Estimates from a network trained on simulations for known or invented materials (not first-principles results)

monoclinic Ag2ZnSnSeS3 in Cm / ML-r2SCAN / shear modulus of elasticity: 17.1 GPa
rhombohedral CaAg2Au9 in R-3m / ML-PBEsol / shear modulus of elasticity: 24.1 GPa
Re3OsO in P-3m1 / ML-r2SCAN / shear modulus of elasticity: 126 GPa
monoclinic NaBiCl4 in P2/c / ML-r2SCAN / shear modulus of elasticity: 7.4 GPa
triclinic La2B4Sb3C3O18 in P1 / ML-r2SCAN / shear modulus of elasticity: 28.9 GPa
ScNb24FeB2Os3 in P1 / ML-r2SCAN / shear modulus of elasticity: 71 GPa
Ni5Rh5Ir2 in C2/m / ML-r2SCAN / shear modulus of elasticity: 121 GPa
trigonal Be18FeCo6NiB5 in P-31c / ML-r2SCAN / shear modulus of elasticity: 153 GPa
monoclinic LaAu3Ga2 in C2/m / ML-r2SCAN / shear modulus of elasticity: 28.5 GPa
monoclinic Fe2HgPSCl in Cc / ML-r2SCAN / shear modulus of elasticity: 10.8 GPa
cubic La3WO in Pm-3m / ML-r2SCAN+rVV10 / shear modulus of elasticity: 37.7 GPa
monoclinic C2H9ZnO2 in Cc / ML-r2SCAN+rVV10 / shear modulus of elasticity: 6.1 GPa